1. amorphous Si87Ta13 oxynitride with 40% N: ML-r2SCAN (remark: a learned potential made the glass) formation energy -2.05 eV/atom
2. amorphous 69.1SrO-17.6La2O3-9.7SiO2-3.6Ta2O5 (mol%): ML-r2SCAN (remark: a learned potential made the glass) formation energy -3.13 eV/atom
3. amorphous Si0.54Ta0.34Al0.12O1.641N0.313: ML-r2SCAN (remark: a learned potential made the glass) formation energy -2.58 eV/atom
4. amorphous 41.8Al2O3-51.1SiO2-7.1TiO2 (mol%): ML-r2SCAN (remark: a learned potential made the glass) formation energy -3.03 eV/atom
5. amorphous As16Se74S10: ML-r²SCAN+D3 (remark: a learned potential made the glass) formation energy 0.06 eV/atom
6. amorphous Ge17As30Se53: ML-r²SCAN+D3 (remark: a learned potential made the glass) formation energy -0.07 eV/atom
7. amorphous Ge11Si7Te82: ML-r²SCAN+D3 (remark: a learned potential made the glass) formation energy 0.08 eV/atom
8. amorphous As5Ga9S86: ML-r²SCAN+D3 (remark: a learned potential made the glass) formation energy -0.08 eV/atom
9. amorphous Mg61Ta29Y10 oxynitride with 19% N: ML-r2SCAN (remark: a learned potential made the glass) formation energy -2.59 eV/atom
10. amorphous Mg18Se66Te16: ML-r²SCAN+D3 (remark: a learned potential made the glass) formation energy -0.28 eV/atom
11. amorphous 54.4SiO2-26.6Al2O3-19TiO2 (mol%): ML-r2SCAN (remark: a learned potential made the glass) formation energy -3.02 eV/atom
12. amorphous Ge48As11Te41: ML-r²SCAN+D3 (remark: a learned potential made the glass) formation energy 0.08 eV/atom
13. amorphous As23S7Te57Se13: ML-r²SCAN+D3 (remark: a learned potential made the glass) formation energy 0.08 eV/atom
14. amorphous Si0.79Sc0.21O1.426N0.313: ML-r2SCAN (remark: a learned potential made the glass) formation energy -2.67 eV/atom
15. amorphous Si53Al28Y19 oxide: ML-r2SCAN (remark: a learned potential made the glass) formation energy -3.14 eV/atom
16. amorphous As51Mg15O27Se7: ML-r²SCAN+D3 (remark: a learned potential made the glass) formation energy -0.83 eV/atom
17. amorphous Si0.81Sc0.19O1.339N0.378: ML-r2SCAN (remark: a learned potential made the glass) formation energy -2.57 eV/atom
18. amorphous Si77Pt23 oxynitride with 7% N: ML-r2SCAN (remark: a learned potential made the glass) formation energy -2.53 eV/atom
19. amorphous Mg0.65Si0.25La0.1O0.664N0.424: ML-r2SCAN (remark: a learned potential made the glass) formation energy -2.19 eV/atom
20. amorphous Si0.84Sr0.16O1.227N0.409: ML-r2SCAN (remark: a learned potential made the glass) formation energy -2.45 eV/atom
21. amorphous As60Ta40 oxide: ML-r2SCAN (remark: a learned potential made the glass) formation energy -2.31 eV/atom
22. amorphous As38Ge27Se35: ML-r²SCAN+D3 (remark: a learned potential made the glass) formation energy -0.03 eV/atom
23. amorphous Si67Ta25Al8 oxide: ML-r2SCAN (remark: a learned potential made the glass) formation energy -2.93 eV/atom
24. amorphous As13Sb24Ge63: ML-r²SCAN+D3 (remark: a learned potential made the glass) formation energy -0.03 eV/atom
25. amorphous Sb71La20Al9 oxide: ML-r2SCAN (remark: a learned potential made the glass) formation energy -2.22 eV/atom
26. amorphous 59.3SiO2-20.4Sc2O3-17.3TiO2-3.1Ta2O5 (mol%): ML-r2SCAN (remark: a learned potential made the glass) formation energy -3.16 eV/atom
27. amorphous Si0.64Sc0.31Ta0.05O1.138N0.488: ML-r2SCAN (remark: a learned potential made the glass) formation energy -2.52 eV/atom
28. amorphous 45La2O3-40Al2O3-15P2O5 (mol%): ML-r2SCAN (remark: a learned potential made the glass) formation energy -3.38 eV/atom
29. amorphous Al65Si35 oxynitride with 22% N: ML-r2SCAN (remark: a learned potential made the glass) formation energy -2.58 eV/atom
30. amorphous 64.1SiO2-28.2La2O3-7.7TiO2 (mol%): ML-r2SCAN (remark: a learned potential made the glass) formation energy -3.34 eV/atom
31. amorphous Se38Te62: ML-r²SCAN+D3 (remark: a learned potential made the glass) formation energy 0.09 eV/atom
32. amorphous Al86Si11La3 oxide: ML-r2SCAN (remark: a learned potential made the glass) formation energy -3.12 eV/atom